Source of all values: a machine-learned model estimating the named method's output, not calculations or measurements. Some random noise has been added.

The estimated HSE functional places the binding energy (positive if they attract) (between neutral defects) for interstitial Ta next to interstitial Zr in cubic Sc2O3 (Ia-3) at about 1.2 eV.
For reference, the estimated HSE binding energy (positive if they attract) (between neutral defects) for the Al-Mn pair (Al_Ga–Mn_i) in gallium monophosphide (GaP) is 0.8 eV.
Within the estimated HSE approximation, the binding energy (positive if they attract) (between neutral defects) for S on O's site next to interstitial Pd in α-Al2O3 (R-3c) takes the value 0.4 eV.
The complex binding energy (neutral pair from neutral constituents, positive means attraction) that estimated HSE assigns to the complex formed by Li incorporated on the Ga sublattice and the Ta interstitial in GaSb-I is 1.45 eV.
The estimated HSE functional places the association energy for neutral defects (> 0 is attractive) for F on O's site next to interstitial Li in wurtzite ZnO (P63mc) at 0.4 eV.
Q: What is the estimated HSE association energy (neutral defects, positive means attraction) for interstitial fluorine complexed with a tellurium dopant on an oxygen site in theta-aluminum(III) oxide? A: 0.4 eV.
System: the nearest-neighbour configuration of Al on the Mo sublattice and Te on the S sublattice in 1L-MoS₂; functional: estimated HSE; neutral binding energy (referenced to the two isolated neutral defects, positive if pairing is favoured): 0.5 eV.
Within the estimated HSE approximation, the binding energy (positive if they attract) (between neutral defects) for a calcium dopant on a silicon site complexed with a nitrogen dopant on a carbon site in 4H-carborundum takes the value 3.65 eV.
Based on estimated HSE, the binding energy (positive if they attract) (between neutral defects) for a nearest-neighbor Cu$_{i}$–Vac$_{N}$ pair in Si$_2$N$_2$O (No. 36) is estimated at 4.19 eV.
Using estimated HSE, we find that the pairing energy for neutral pair from neutral constituents (> 0 is attractive) for the hafnium–ruthenium complex (Hf_i–Ru_i) in aluminum arsenide is about 1.5 eV.
We report the estimated HSE binding energy Eb (positive means attraction) for neutral defects for C on O's site next to Sb on O's site in monoclinic ZrO2 (P21/c) as 1.78 eV.
The estimated HSE prediction for the pairing energy (positive if bound) for neutral pair from neutral constituents of interstitial Cu next to interstitial Mn in 2H-WSe2 (P63/mmc) is 0.59 eV.
Going by estimated HSE, the complex binding energy for neutral defects (> 0 is attractive) for Pt on Ga's site next to S on Sb's site in zinc-blende GaSb (F-43m) should be 0.61 eV.
Estimated HSE puts the pair stabilization energy (energy saved by combining two neutral defects into a neutral complex) for a pair of adjacent defects in 1L-MoTe₂ comprising the V_Mo defect and the Te monovacancy at 2.4 eV.
Estimated HSE puts the E_b for neutral defects (isolated defects minus complex) for C on O's site next to N on O's site in anatase TiO2 (I41/amd) at about 1.99 eV.
